trigonal AgScS$_{2}$ [P3m1], Ag self-interstitial
functional: ML-HSE06 hybrid DFT
remark: further charges may be stable
(1+/0) defect level above the top of the valence band: 2.30 eV

rhombohedral CdInSbTe [R3m], substitutional As impurity at the Sb site
functional: ML-HSE06 hybrid DFT
remark: further charges may be stable
(1+/0) defect level above the top of the valence band: 0.01 eV

rhombohedral AgTaO$_{3}$ (silver tantalate) [R$\bar{3}$c], substitutional W impurity at the Ta site
functional: ML-r2SCAN with HSE06 band edges
remark: further charges may be stable
(1+/0) defect level above the top of the valence band: 2.98 eV

rhombohedral Sb$_{2}$Te$_{2}$S [R$\bar{3}$m], H interstitial
functional: ML-DD-RSH-CAM
remark: further charges may be stable
(1+/0) defect level above the top of the valence band: 0.36 eV

orthorhombic MgHg$_{2}$S$_{3}$ [Cmc2$_{1}$], substitutional Li impurity at the Mg site
functional: ML-r2SCAN+rVV10 with HSE06 band edges
remark: further charges may be stable
(1+/0) defect level above the top of the valence band: 0.31 eV

MgO [F-43m], Cl on O's site
functional: ML-HSE06 hybrid DFT
remark: further charges may be stable
(1+/0) defect level above the top of the valence band: 5.36 eV

triclinic Al$_{2}$SiO$_{5}$ [P$\bar{1}$], substitutional vanadium impurity at the Al site
functional: ML-HSE06 hybrid DFT
remark: further charges may be stable
(1+/0) defect level above the top of the valence band: 2.20 eV

MgHCO4 [P21], interstitial Ti
functional: ML-HSE06 hybrid DFT
remark: further charges may be stable
(1+/0) defect level above the top of the valence band: 4.59 eV

triclinic HfSc$_{2}$C$_{2}$N$_{6}$ [P1], N self-interstitial
functional: ML-r2SCAN with HSE06 band edges
remark: further charges may be stable
(1+/0) defect level above the top of the valence band: 1.14 eV

orthorhombic MgSeO$_{4}$ (magnesium selenate) [Cmcm], H interstitial
functional: ML-HSE06 hybrid DFT
remark: further charges may be stable
(1+/0) defect level above the top of the valence band: 3.56 eV

Aurivillius-phase bismuth calcium niobate, O vacancy defect
functional: ML-r2SCAN with HSE06 band edges
remark: further charges may be stable
(1+/0) defect level above the top of the valence band: 3.73 eV

trigonal ordered CuIn$_{0.5}$Ga$_{0.5}$O$_{2}$ [P$\bar{3}$m1], substitutional F impurity at the O site
functional: ML-r2SCAN with HSE06 band edges
remark: further charges may be stable
(1+/0) defect level above the top of the valence band: 1.77 eV